Surrogate-model predictions (not first-principles results):

C2H6FeO6 (space group P2_1/c) | ML-r2SCAN+U and HSE06 | static dielectric constant 4.98
TiGe3O9 (space group P4_122) | ML-r2SCAN+U and HSE06 | static dielectric constant 8.8